## Mg0.53Al0.44Si0.03O1.25 glass
an ML model of a learned potential results
density: 2.88 g/cm3

## Mg0.6Al0.23Si0.17O1.285 glass
an ML model of a learned potential results
density: 2.83 g/cm3

## Si0.79Al0.16Ta0.05O1.94 glass
an ML model of a learned potential results
density: 2.49 g/cm3

## amorphous Si49Ta41Mg10 oxynitride with 8% N
an ML model of a learned potential results
density: 4.54 g/cm3